Machine-learning estimates for known or invented materials (not calculations):

Compound, Symmetry, Theory, Result
RhMgTe, #14, ML-r2SCAN, absorption cross section per unit volume of a small sphere in water from 700 to 1350 nm 6.11 μm²/μm³
La6BRhWO15, #148, ML-r2SCAN, Frohlich constant for electrons 6.2